Estimates, from a fitted model

For each compound: ML-estimated high-frequency relative permittivity; ML-estimated thermal conductivity κ [W/(m K)]; ML-estimated bulk modulus [GPa]; ML-estimated forbidden gap [electron volts]; ML-estimated melting point [K]
Cd2HgTeO6 is 4.27 2.37 130 2.61 1325
As0.07P0.93 is 10.0 9.1 26 0.45 807
Ti2Te3MoO13 is 5.1 1.27 54 3.00 1111
Cs0.8Rb0.2F (cesium rubidium fluoride) is 2.19 0.65 26 9.56 946
copper diiodide (I41/acd) is 6.9 1.26 19 1.46 637
Gd2Rb2Se9Ta2 is 6.8 0.74 27 1.41 1305
Li0.6Rb0.4F (lithium rubidium fluoride) is 1.90 1.88 39 11.11 957
niobium(IV) fluoride is 2.71 5.0 33 2.85 790
ScPSe4 is 6.9 2.56 28 1.56 1073
Mg3P1.9I0.1 is 6.7 3.39 59 1.99 1697
Nb2Ni3S8 (niobium nickel sulfide) is 12.5 3.47 36 0.84 1264
BeSiP2 is 8.5 65 100 2.02 1990
In3TiBiO8 (indium titanium bismuth oxide) is 5.3 1.56 150 3.00 1623
InAlCdMn4Te8 is 7.8 1.30 37 1.42 1141
MgSe0.98S0.02 is 5.8 3.93 63 4.62 1824
TaRbSiO5 is 3.30 2.01 90 4.52 1746
InP0.82Sb0.18 is 10.7 9.3 64 0.93 1132
Sr8Co7O21 (strontium cobalt oxide) is 6.1 2.29 120 0.72 1537
In4SiPt4O16 is 5.7 5.7 210 2.19 1602
In4B6O15 is 3.18 12.1 150 4.79 1723
Dy3EuB4O12 is 3.31 4.86 150 3.53 1882
Ca2HfS4 (calcium hafnium sulfide) is 5.3 2.13 59 2.55 1797
scandium sesquiselenide (R-3m) is 8.1 3.33 52 1.57 1806
Cr3PbF11 is 2.81 1.28 50 3.31 1101